crystal; symmetry; case; method; remark; result
orthorhombic Zn5Al7; Pmm2, #25; -; ML-r²SCAN; -; resistivity at 300 K 4.9 μΩ cm
rhombohedral Mg3PN; R-3, #148; -; ML-HSE06+D3; -; formation energy -0.78 eV per atom
tetragonal Ag8HgZn15B8O32(110) slab; I-4, #82; -; ML-r²SCAN; -; surface energy 0.89 J/m²
Y7SbO7F10; P-1; -; ML-DD-RSH-CAM with spin-orbit coupling; -; predicted band gap 6.02 eV
BeCu2BiSbSe5; Pmn21; -; ML-r²SCAN; -; formation energy -0.38 eV per atom
monoclinic Mg4SiN4; P2_1/c, #14; -; ML-r²SCAN; -; electronic permittivity by r2SCAN 4.58
AlGaAs2(001) covered by EuSi2; -; -; ML-r²SCAN; -; interface energy -0.24 J/m²
tetragonal CuBSe2; I-42d, #122; Se-site F, in the growth that favours it most; ML-r2SCAN with HSE06 band edges; further charges may be stable; formation energy with Fermi level in mid gap 2.25 eV